Estimates for ideal, clean interfaces

We ran ML-estimated r²SCAN+rVV10 on P42/mnm RuO2(101) on Pnnm FeAs2(010) (remark: this method failed a lab check: work of separation) and found that its work per unit area to separate the interface into two free surfaces is 1.36 J/m².

When HoHg(100) [Pm-3m] with a V3Si(110) [Pm-3n] overlayer is calculated with ML-estimated r²SCAN+rVV10, the work per unit area to separate the interface into two free surfaces is 3.37 J/m².

When LaTaO4(001) [P21/c] with an Ir(111) [Fm-3m] overlayer is calculated with ML-estimated r²SCAN+rVV10 (remark: this method failed a lab check: work of separation), the work per unit area to separate the interface into two free surfaces is 1.06 J/m².

We ran ML-estimated r²SCAN+rVV10 on W(110) on Li-ended LiAlO2(101) (γ-LiAlO2 structure) (remark: this method failed a lab check: a work of adhesion's change between two substrates) and found that its reversible work per unit area to separate the interface into two free surfaces is 0.92 J/m².

We ran ML-estimated r²SCAN+rVV10 on NiSi2(110) [Fm-3m] with a Cu3Sn(100) [Pmmn] overlayer and found that its work per unit area to separate the interface into two free surfaces is 2.04 J/m².

We ran ML-estimated r²SCAN+rVV10 on LaOF(100) [P4/nmm] with a Co2B(101) [I4/mcm] overlayer (remark: this method failed a lab check: work of separation) and found that its work per unit area to separate the interface into two free surfaces is 1.08 J/m².

We ran ML-estimated r²SCAN+rVV10 on GaPO4(10-10) [P3121] with a SiO2(10-10) [P3221] overlayer and found that its work per unit area to separate the interface into two free surfaces is 2.57 J/m².

When Fm-3m ThO2(111) on Immm Sr2PdO3(001) is calculated with ML-estimated r²SCAN+rVV10, the work per unit area to separate the interface into two free surfaces is 0.97 J/m².